Surrogate-model predictions for possibly hypothetical materials (not simulated directly).

* CeSr₂Se₈O₂₈ (P2₁/c, monoclinic): ML-DFT-r2SCAN predicted hydrostatic deformation potential of the gap (dE_g/dlnV) -1.20 eV
* BiCaNaS₃ (C2/c, monoclinic): ML-DFT-r2SCAN band-gap shift per unit pressure -32 meV/GPa